Learned estimates of DFT results for known or invented materials (not first-principles results).

Calculations on rhombohedral ordered Ba0.5Sr0.5SeO4 in R-3, rhombohedral with ML-r2SCAN meta-GGA yield a m_e* of 0.56 m0.
Calculations on manganese(II) metasilicate clinopyroxene with ML-r²SCAN+U yield a m_e* of 0.46 m0.